# Approximate values from a learned model for possibly hypothetical materials (not simulated directly)

We ran ML-r2SCAN with HSE06 band edges on a Sm-for-Ag substitution in orthorhombic GaAgS2 (at the allowed chemical potentials that minimize its formation energy) (remark: further charges may be stable) and found that its E_form (E_F at midgap) is 1.69 eV. We ran ML-r2SCAN with HSE06 band edges on interstitial Li in Cu2S in P43212 (in the growth that favours it most) (remark: further charges may be stable) and found that its E_form (E_F at midgap) is 1.42 eV. We ran ML-r2SCAN+rVV10 with HSE06 band edges on a Pd-for-Ge substitution in Sr2GeSe4 in No. 40 (at the allowed chemical potentials that minimize its formation energy) (remark: further charges may be stable) and found that its E_form (E_F at midgap) is 2.22 eV. We ran an ML model of the study of a defect (r2SCAN, against HSE06's band edges) on a Sb-for-S substitution in Al2Zn2S5 in No. 4 (remark: further charges may be stable) and found that its defect formation energy at mid-gap under the most favorable growth conditions is 1.66 eV. We ran an ML model of the study of a defect (r2SCAN+rVV10, against HSE06's band edges) on an interstitial H atom in CdAg2SiTeSe3 in No. 8 (remark: further charges may be stable) and found that its defect formation energy at mid-gap under the most favorable growth conditions is 1.51 eV. When a Sr-for-Tm substitution in AgTmDy4S8 in No. 29 (at the allowed chemical potentials that minimize its formation energy) is calculated with ML-r2SCAN with HSE06 band edges (remark: further charges may be stable), the E_form (E_F at midgap) is 0.48 eV. We ran ML-r2SCAN with HSE06 band edges on an interstitial H atom in Y2O2Te in No. 139 (at the allowed chemical potentials that minimize its formation energy) (remark: further charges may be stable) and found that its E_form (E_F at midgap) is 1.43 eV. We ran ML-r2SCAN+rVV10 with HSE06 band edges on Ba on Cs's site in CsTmS2 in R-3m (in the growth that favours it most) (remark: further charges may be stable) and found that its E_form (E_F at midgap) is -0.53 eV. When a F monovacancy in C18H8F2S2 in No. 14 (at the allowed chemical potentials that minimize its formation energy) is calculated with ML-r2SCAN with HSE06 band edges (remark: further charges may be stable), the E_form (E_F at midgap) is 1.30 eV. We ran ML-r2SCAN with HSE06 band edges on a Mo-for-Ta substitution in TaBaF7 in No. 205 (at the allowed chemical potentials that minimize its formation energy) (remark: further charges may be stable) and found that its E_form (E_F at midgap) is -0.30 eV. We ran ML-r2SCAN with HSE06 band edges on a Cl-for-S substitution in In2Cd4Rb4Te4S5 in No. 12 (at the allowed chemical potentials that minimize its formation energy) (remark: further charges may be stable) and found that its E_form (E_F at midgap) is 0.71 eV. When an interstitial N atom in NbCu2CsTe4 in No. 33 is calculated with an ML model of the study of a defect (r2SCAN, against HSE06's band edges) (remark: further charges may be stable), the defect formation energy at mid-gap under the most favorable growth conditions is 2.62 eV.